Output of a DFT surrogate for known or invented materials (not calculations):

With ML-r2SCAN, we obtain for MnBa3C2S6 in R3m, rhombohedral a shear modulus of 14.6 GPa.
Calculations on Nb$_4$GaV in #124 with ML-r2SCAN yield a bulk modulus of 176 GPa.
With ML-HSE06, we obtain for V$_{O}$ in Li$_3$TaO$_4$ in #15 (remark: further charges may be stable) a transition level above valence band (+1/0) of 4.58 eV.
Calculations on La$_2$MnPtO$_6$ in #2 with ML-r2SCAN+U yield a hole mass of 2.55 m_e.